A Li vacancy (V(Li)) in Li8 O6 Ru1 (R-3) was studied in ML-hybrid DFT (HSE06) (remark: further charges may be stable), where its transition level ε(0/+) measured from the VBM equals 0.11 eV. Within ML-hybrid DFT (HSE06), interstitial Sn (Sn(i)) in Cs2 O15 Pa2 Sn2 Sr7 (P21) (remark: further charges may be stable) is found to have a transition level ε(0/+) measured from the VBM of 1.88 eV. Within ML-hybrid DFT (HSE06), a Ni dopant on a W site (Ni(W)) in Ba2 Mg1 O6 W1 (Fm-3m) (remark: further charges may be stable) is found to have a transition level ε(0/+) measured from the VBM of 0.81 eV. Interstitial H in AgCuZnSnSe4 (I-4) was studied in ML-hybrid DFT (HSE06) (remark: further charges may be stable), where its transition level ε(0/+) measured from the VBM equals 0.72 eV. Within ML-hybrid DFT (HSE06), interstitial Sr (Sr(i)) in Ga2 O4 Sr1 (Pna21) (remark: further charges may be stable) is found to have a transition level ε(0/+) measured from the VBM of 4.89 eV. An O dopant on a N site (O(N)) in Al10 B1 N11 (P3m1) was studied in ML-r2SCAN with HSE06 band edges (remark: further charges may be stable), where its transition level ε(0/+) measured from the VBM equals 4.63 eV. Within ML-hybrid DFT (HSE06), interstitial Al (Al(i)) in ordered In0.25Al0.75P (P-43m) (remark: further charges may be stable) is found to have a transition level ε(0/+) measured from the VBM of 2.34 eV. Within ML-r2SCAN with HSE06 band edges, a Br dopant on a P site (Br(P)) in N3 P1 Sr2 (C2/c) (remark: further charges may be stable) is found to have a transition level ε(0/+) measured from the VBM of 1.61 eV. An Al dopant on a Mg site (Al(Mg)) in Mg2 N3 V1 (Cmc21) was studied in ML-r2SCAN with HSE06 band edges (remark: further charges may be stable), where its transition level ε(0/+) measured from the VBM equals 2.56 eV. Interstitial Th in MnThGeO6 (P312) was studied in ML-r2SCAN with HSE06 band edges (remark: further charges may be stable), where its transition level ε(0/+) measured from the VBM equals 3.37 eV. Within ML-r2SCAN with HSE06 band edges, a Cr dopant on a Ti site (Cr(Ti)) in Fr1 Po2 Ti1 (C2/c) (remark: further charges may be stable) is found to have a transition level ε(0/+) measured from the VBM of 0.30 eV. Within ML-r2SCAN with HSE06 band edges, Si on Ag's site in Ba3Si3Ag2Se5 (Cmc21) (remark: further charges may be stable) is found to have a transition level ε(0/+) measured from the VBM of 0.92 eV. A Sb dopant on a Ge site (Sb(Ge)) in ordered Sn0.5Ge0.5O2 (I41md) was studied in ML-hybrid DFT (HSE06) (remark: further charges may be stable), where its transition level ε(0/+) measured from the VBM equals 3.06 eV. Within ML-r2SCAN+rVV10 with HSE06 band edges, a Nb-on-Co antisite (Nb(Co)) in Co1 Nb2 O6 (C2/m) (remark: further charges may be stable) is found to have a transition level ε(0/+) measured from the VBM of 3.15 eV. Te on Cd's site in ZnCdTe2 (P-4m2) was studied in ML-r2SCAN+rVV10 with HSE06 band edges (remark: further charges may be stable), where its transition level ε(0/+) measured from the VBM equals 0.42 eV. Within ML-DD-RSH-CAM, a Mg dopant on a Li site (Mg(Li)) in Al1 H6 K2 Li1 (R-3m) (remark: further charges may be stable) is found to have a transition level ε(0/+) measured from the VBM of 4.60 eV. Within ML-r2SCAN+rVV10 with HSE06 band edges, a S dopant on a N site (S(N)) in I1 N1 Th1 (P4/nmm) (remark: further charges may be stable) is found to have a transition level ε(0/+) measured from the VBM of 3.63 eV. Within ML-r2SCAN with HSE06 band edges, a Sb dopant on a Sn site (Sb(Sn)) in Pt1 Ru1 Sn2 Ta2 (I-42d) (remark: further charges may be stable) is found to have a transition level ε(0/+) measured from the VBM of 1.38 eV. Within ML-DD-RSH-CAM, a vanadium dopant on a Mg site in Cu2 Mg1 S4 Sn1 (I-4) (remark: further charges may be stable) is found to have a transition level ε(0/+) measured from the VBM of 1.38 eV. Tl on Pb's site in Tl2PbIn2S5 (Cm) was studied in ML-hybrid DFT (HSE06) (remark: further charges may be stable), where its transition level ε(0/+) measured from the VBM equals 0.28 eV. Co on Cu's site in CuBSe2 (I-42d) was studied in ML-DD-RSH-CAM (remark: further charges may be stable), where its transition level ε(0/+) measured from the VBM equals 1.56 eV. Within ML-DD-RSH-CAM, interstitial O (O(i)) in O3 Si1 Zn1 (P-1) (remark: further charges may be stable) is found to have a transition level ε(0/+) measured from the VBM of 2.79 eV. Within ML-hybrid DFT (HSE06), a Ga vacancy (V(Ga)) in Ba1 Ga1 Nd1 O4 (I4mm) (remark: further charges may be stable; 4f levels left out) is found to have a transition level ε(0/+) measured from the VBM of 1.12 eV. Within ML-r2SCAN with HSE06 band edges, an Al dopant on a Li site (Al(Li)) in Li1 O2 Pr1 (P21/c) (remark: further charges may be stable; 4f levels left out) is found to have a transition level ε(0/+) measured from the VBM of 4.39 eV. F on Se's site in CaSe (P63/mmc) was studied in ML-r2SCAN+rVV10 with HSE06 band edges (remark: further charges may be stable), where its transition level ε(0/+) measured from the VBM equals 2.83 eV. A La dopant on a Ca site (La(Ca)) in B2 C2 Ca1 (I4/mcm) was studied in ML-r2SCAN with HSE06 band edges (remark: further charges may be stable), where its transition level ε(0/+) measured from the VBM equals 0.94 eV. Within ML-hybrid DFT (HSE06), interstitial Se (Se(i)) in Mo2 O1 Se3 (P3m1) (remark: further charges may be stable) is found to have a transition level ε(0/+) measured from the VBM of 0.29 eV. Within ML-hybrid DFT (HSE06), Be vacancy in BeGeAs2 (I-42d) (remark: further charges may be stable) is found to have a transition level ε(0/+) measured from the VBM of 0.18 eV. Within ML-r2SCAN+rVV10 with HSE06 band edges, a La dopant on a Na site (La(Na)) in Ba1 Na2 Sn2 Te6 Zr1 (P21) (remark: further charges may be stable) is found to have a transition level ε(0/+) measured from the VBM of 1.03 eV. Within ML-r2SCAN with HSE06 band edges, a P vacancy (V(P)) in Cd1 P2 (P43212) (remark: further charges may be stable) is found to have a transition level ε(0/+) measured from the VBM of 0.91 eV. Mn on Na's site in Na4Zr3O8 (P4132) was studied in ML-r2SCAN with HSE06 band edges (remark: further charges may be stable), where its transition level ε(0/+) measured from the VBM equals 4.59 eV. Within ML-r2SCAN with HSE06 band edges, C on N's site in Li4P2N6 (P-3m1) (remark: further charges may be stable) is found to have a transition level ε(0/+) measured from the VBM of 0.48 eV.